Properties predicted by machine learning (not simulated directly).

Br1 Ca1 Cl5 W1 in No. 187 by ML-r2SCAN+rVV10 (remark: without LO-TO splitting) => highest optical phonon frequency at Γ 346 cm^-1
Ca2 S6 Sb2 Se1 Zr2 in No. 160 by ML-HSE06 hybrid DFT => estimated bandgap energy 0.04 eV
Bi2 C5 V1 in No. 33 by ML-r2SCAN+U => elastic shear modulus 39.3 GPa
P3 Sc18 Se17 Te1(110) in No. 6 by ML-r2SCAN meta-GGA => work function φ 3.47 eV
a-Ti0.8Ga0.2O1.9–InAs interface by ML-r2SCAN with hybrid band edges (remark: a learned potential made the glass; this method failed a lab check) => ΔEc (Ti0.8Ga0.2O1.9 relative to InAs) 2.09 eV
a-Al0.84Ge0.16O1.58 by ML-r2SCAN with HSE06's shift (remark: a learned potential made the glass; this method failed a lab check) => estimated Tauc-plot optical bandgap 4.89 eV
Ce1 Li1 S3 Sr1 in No. 62 by ML-r2SCAN meta-GGA => elastic shear modulus 31.9 GPa
Ga1 O12 Sr6 Zr2 in No. 12 by ML-r2SCAN meta-GGA (remark: without LO-TO splitting) => highest optical phonon frequency at Γ 716 cm^-1
Ag1 Al1 In4 Te8 in No. 2 by ML-r2SCAN meta-GGA => ΔEf -0.42 eV atom⁻¹
Ta(110) on Ti-ended PbTiO3(100) (tetragonal perovskite structure) by ML-r2SCAN+rVV10 with HSE06 band edges => electron Schottky barrier 0.29 eV
CaBiO(VO4) in P-1 by ML-r2SCAN meta-GGA => high-frequency dielectric constant 4.19
Mo1 Nb1 S8 W2 in No. 25 by ML-DFT (PBEsol) => elastic shear modulus 34.7 GPa